We used a machine-learned model to estimate what the named method would give for every value below; these are not calculations or measurements. Some random noise has been added.

The value we adopt for the ML-r2SCAN work of separation of the TiAl(101)/β-YF3-structured YF₃(010) junction incorporating Mn at an areal density of 9.9 nm^-2 (remark: not checked against measurements) is 0.47 J m⁻².
Using ML-r2SCAN+rVV10, we find that the impurity-modified work of separation for N-terminated TaN(101̄2) (tungsten carbide type) coated with Bi(0001), with a sheet density of 6.8e14 B atoms per cm² at the boundary (remark: this method has passed no lab check, and failed one on pairs that react) is about 0.34 J m⁻².
Property: relaxed adhesion energy (work per area to split the interface, minimized over which surface keeps the impurity); system: TiN(001) on SiO₂(001) (α-cristobalite type) with a sheet density of 6.3e14 C atoms per cm² trapped beneath the film (remark: not checked against measurements); ML-r2SCAN value: about 0.3 J m⁻².
What does ML-r2SCAN give for the relaxed adhesion energy (work per area to split the interface, minimized over which surface keeps the impurity) of the Pd(001)/Pd-terminated delafossite-structured PdCoO₂(0001) stack with a sheet density of 6.1e14 Zr atoms per cm² between the layers (remark: not checked against measurements)? 3.37 J m⁻².
In the ML-r2SCAN description of the Ag(111)/ZrO₂(001) (tetragonal zirconia type) junction incorporating an amount of O equivalent to 0.39 ML (remark: not checked against measurements), the work of separation after relaxation is 1.3 J m⁻².
